# Output of a DFT surrogate for materials that may not exist (not simulated directly)

Q: What does ML-r²SCAN+U give for Mn6Cd5O15 [P-3, no. 147]?
A: The hole mass is 3.07 m_e.

Task: estimate the ML-r²SCAN+rVV10 with HSE06 band edges result for indium bismuthide (102) (P4/nmm) deposited on strontium titanate (110) (Pm-3m) (remark: this method failed a lab check).
Answer: electron barrier 0.26 eV

Q: What does ML-r²SCAN+rVV10 give for Y5Sn3N [P63/mcm, no. 193]?
A: The estimated band gap is 0.00 eV.

Q: What does ML-r²SCAN+rVV10 with HSE06 band edges give for a strontium (111) coating on niobium pentoxide (111) (B-type pentoxide type)?
A: The electron barrier is 0.25 eV.

Q: What does ML-r²SCAN+rVV10 give for indium (110) (I4/mmm) on top of silicon diselenide (110) (Ibam) (remark: this method failed a lab check)?
A: The work of separation is 0.22 J/m².

Q: What does ML-DFT-r2SCAN give for SrRh3P2 [C2/m]?
A: The estimated band gap is 0.00 eV.

Q: What does ML-r²SCAN with HSE06 band edges give for a tungsten substitutional on antimony (WSb) in PtSiSb [Pbca, no. 61] (in the growth that favours it most) (remark: further charges may be stable)?
A: The formation energy with Fermi level in mid gap is 3.51 eV.

Q: What does ML-DFT-r2SCAN give for Ta9V3Cu2W2 [Amm2, no. 38]?
A: The formation energy is 0.00 eV/atom.

Q: What does ML-DFT-r2SCAN give for Ca5Ti3O11 [Pbca, no. 61]?
A: The electronic permittivity is 4.76.

Q: What does an ML model of a dielectric-dependent hybrid with spin–orbit coupling give for the NaNb0.75Sb0.25O3–barium zirconate heterointerface, pseudomorphic on NaTa0.75Sb0.25O3(001) (remark: this method failed a lab check)?
A: The hole barrier from the first layer into the second is -0.14 eV.

Q: What does ML-DFT-r2SCAN give for Er3Ag2La9 [P4122, no. 91] (remark: 4f levels left out)?
A: The estimated band gap is 0.00 eV.

Q: What does ML-DFT-HSE06 give for CsPb(BF4)Cl2 [P-4m2, no. 115]?
A: The estimated band gap is 4.93 eV.

Task: estimate the ML-r²SCAN with HSE06 band edges result for the PtTe/c-BN (001) metal-semiconductor junction (remark: this method failed a lab check).
Answer: electron barrier 3.42 eV

Q: What does ML-r²SCAN+rVV10 give for 1L antimony telluride contacted by ruthenium (0001)?
A: The unrelaxed work of separation is 1.99 J/m².

Task: estimate the ML-PBEsol with spin–orbit coupling result for HfMn4Cu35 [I4/m, no. 87].
Answer: resistivity at 300 K 14.5 μΩ cm

Q: What does ML-DFT-HSE06 give for a sulfur substitutional on nitrogen (SN) in BaSi7N10 [Pc, no. 7] (remark: further charges may be stable)?
A: The transition level above valence band (0/-1) is 4.28 eV.

Q: What does ML-r²SCAN+rVV10 give for Zr4BN3 [Pm-3m, no. 221]?
A: The plasma frequency is 5.40 eV.

Q: What does ML-DFT-r2SCAN give for SrPrGa3 [Cmcm, no. 63]?
A: The bulk modulus is 53 GPa.

Q: What does ML-RPBE give for the (110) face of DyHg [Pm-3m, no. 221]?
A: The adsorption energy of H by RPBE is -0.50 eV.

Task: estimate the ML-r²SCAN+D3 result for a-As33Sb19Se48 (remark: a learned potential made the glass).
Answer: formation energy -0.05 eV/atom

Q: What does ML-r²SCAN+U+rVV10 give for the (001) face of TiO(SO4) (titanyl sulfate) [P4/n, no. 85]?
A: The surface energy is 0.38 J/m2.

Q: What does ML-DFT-HSE06 give for KPd3S5N4H [P-1, no. 2]?
A: The estimated band gap is 2.22 eV.

Q: What does ML-DFT-r2SCAN give for the (001) face of Mn3Co9Si4 [Pmmm, no. 47]?
A: The surface energy is 2.26 J/m2.

Q: What does ML-r²SCAN+U give for Tl4FeRh3C4O16 [P43, no. 78]?
A: The hole mass is 4.8 m_e.